Y<sub>2</sub>Au/In<sub>2</sub>AsP(001) Schottky junction / ML-r2SCAN / interfacial energy γ -1.72 J/m²
Fm-3m Pb(100) on Pnma SrZrO3(101) / ML-r2SCAN+rVV10 (remark: this method failed a lab check) / work of separation 0.64 J/m²
MgTa2(P2O7)3 in Aem2 / ML-r2SCAN / hole effective mass m<sub>h</sub>* 8.5 mₑ
BaHgI2 in R-3m / ML-r2SCAN+rVV10 / estimated band-gap energy 3.38 eV
amorphous As<sub>30</sub>Sb<sub>14</sub>Te<sub>56</sub> / ML-r2SCAN+rVV10 (remark: a learned potential made the glass) / formation energy per atom 0.09 eV per atom
YMgScTe<sub>4</sub> in Pbcn, No. 60 / ML-GW (G0W0@r2SCAN) / estimated band-gap energy 2.00 eV
a-Al<sub>2</sub>O<sub>3</sub> covered by crystalline Mo<sub>3</sub>LuC<sub>4</sub> / ML-r2SCAN (remark: a learned potential made the glass; this method failed a lab check) / effective workfunction Φ<sub>eff</sub> 3.95 eV
SrYSbTe in R3m, No. 160, Te<sub>Sb</sub>, growth conditions giving the lowest defect formation energy / ML-r2SCAN+rVV10 with HSE06 band edges (remark: further charges may be stable) / defect formation energy with E<sub>F</sub> halfway between the VBM and CBM -0.37 eV
Sr<sub>3</sub>Ni<sub>2</sub>Ge<sub>4</sub> in C2/m, No. 12 / ML-r2SCAN / K<sub>0</sub> 62 GPa
ordered Cr<sub>5</sub>As<sub>0.875</sub>P<sub>0.125</sub> in P4/n, No. 85 / ML-r2SCAN, quasi-harmonic to first order / mean linear thermal expansion coefficient at 300 K from r2SCAN 14.2 10⁻⁶/K
Pd<sub>3</sub>Sn/α-Ga<sub>2</sub>O<sub>3</sub>(0001) Schottky junction / ML-r2SCAN / interfacial energy γ 1.57 J/m²
amorphous Si<sub>0.73</sub>Al<sub>0.22</sub>Ti<sub>0.05</sub>O<sub>1.066</sub>N<sub>0.549</sub> / ML-HSE06 (remark: a learned potential made the glass) / estimated E<sub>gap</sub> (incl. tail states) 3.44 eV